Estimates, from a fitted model

For each compound: ML-estimated lattice constant c [Å]; ML-estimated bulk modulus K [GPa]; ML-estimated atomic volume [Å³]; ML-estimated total thermal conductivity [W m⁻¹ K⁻¹]; ML-estimated Young's modulus [GPa]
EuNdNaH2O2 (No. 139) is 12.76 58 14.6 2.6 88
BrFeTb (No. 194) is 10.86 42.3 23 2.8 60
I4/mmm Ta7Pd9 is 17.53 205 16.0 20 192
neodymium silver germanide NdAgGe (No. 189) is 4.144 85 22 1.9 123
Fe2SO6 (No. 136) is 9.94 106 11.2 7.0 135
I4/mmm MnCd2Si2 is 8.65 86 17.5 12 122
iron zinc telluride Fe0.95Zn0.05Te0.92 (No. 129) is 7.34 29.4 22 3.6 45.4
CuSr2Ge2O7 (No. 113) is 5.12 87 14.8 2.9 97
I4/mmm Ce2V2Sb2O3 is 13.79 93 17.7 2.5 112
intermetallic SrZn2Sn2 (No. 139) is 12.70 51 24 25 52
Li3Ca2C6N6O6F (No. 176) is 10.59 52 10.5 2.4 65
rubidium manganese oxide Rb6MnO4 (No. 186) is 7.83 31.6 23 1.1 29.9
Ti0.8Nb0.736Zr0.064Hf0.4AlC (No. 194) is 14.64 158 14.5 23 274
NdAsS4 (No. 141) is 9.72 43.7 24 1.9 48.8
aluminum nickel sulfide Al2NiS4 (No. 164) is 13.62 47.1 18.6 5.0 73
TiSeO (No. 164) is 6.05 52 16.8 4.1 79
I-42m Cu2CoGeSe4 is 10.79 65 21 2.7 69
titanium aluminum antimonide Ti5AlSb3 (No. 193) is 5.82 112 18.3 5.5 163
BaY0.9Gd0.1Mn2O5 (No. 129) is 8.24 124 13.1 2.9 163
I-42d AgAlSe1.96Te0.04 is 11.09 57 24 0.67 48.5
I4/mmm BaEu(FeAs)4 is 15.40 61 19.7 2.0 103
P-3 Si2Cr4P6O25 is 10.36 75 11.7 4.1 144
lithium thallium tungsten oxide LiTl3W2O8 (No. 186) is 9.09 31.6 17.4 0.9 33.6
P6/mmm TmFe4Ge6Mo2 is 7.71 165 14.5 3.9 238
cesium niobium silver selenide Cs5Nb6AgSe27 (No. 159) is 9.81 17.7 30 0.66 24.8
zirconium tin germanide Zr1.9Sn3Ge3.1 (No. 193) is 8.88 94 21 19 138
intermetallic Ti0.876Fe1.914Pt0.0084Mo0.2016 (No. 194) is 8.64 198 12.8 10 226
intermetallic Zr3CoCr2 (No. 99) is 8.12 127 17.0 11 110
Co2PSe2 (No. 166) is 13.45 87 15.7 6.8 120
cerium zinc vanadium carbide CeZnVC (No. 166) is 12.89 106 16.3 5.5 143
Ba0.75C0.25HfN2 (No. 129) is 8.56 111 16.2 3.0 129
strontium silver hydride SrAgH4 (No. 140) is 7.02 37.8 12.4 2.0 56